Surrogate-model predictions

Q: What does estimated HSE06 give for the Ge_C-K_Si associate in 4H-silicon carbide (remark: shallow levels aren't counted)?
A: The ε(−3/−2) − E_v is 2.64 eV.

Q: What does ML-HSE06 give for the Bi_Ge-Se_Ge associate in germanium (remark: shallow levels aren't counted)?
A: The ε(+1/+2) − E_v is 0.18 eV.